Estimates, from a fitted model

Columns: ML-estimated direct gap [eV]; ML-estimated shear modulus G [GPa]; ML-estimated highest Raman-active frequency [wavenumbers]
Ta0.71Hf0.5N0.29O1.5 | 1.81 119 760
Al3AuP3 | 1.52 41.0 470
Tl0.6Cs0.4ErS2 | 3.04 27.1 280
SnK2O2 | 3.05 15.0 570
KFeW2Se2S4 | 1.01 20.1 450
PbBi2BaSe5 | 0.78 22.2 150
Ga1.12Fe0.88O3 | 2.97 83 710
AuY2N3 | 1.60 67 720
Mg3As2O8 | 6.05 47.5 950
Sn3HfS5 | 1.34 21.5 320
GeSe0.9O0.1 | 1.24 18.6 380
Eu3Ag2Cu0.75Sn1.25Se8 | 1.26 19.8 220
KAgS | 2.22 16.1 230
SrErCsSe3 | 3.30 21.3 190
MoN2 | 1.83 186 960
Si0.56Sn0.44S | 2.09 18.9 520